A fitted model's guesses for real and hypothetical materials (not simulated directly)

monolayer BiOBr on Td-WTe2 by ML-r2SCAN+rVV10 with HSE06 band edges (remark: this method failed a lab check) → electron barrier -0.16 eV